Neural-network predictions

monoclinic Sr2Hf3O8 (space group C2/m, no. 12) by ML-DFT-HSE06 => estimated band-gap energy 5.95 eV
Zr2V4Ag3C3 (space group C2/c) by ML-DFT-r2SCAN => plasma frequency 2.22 eV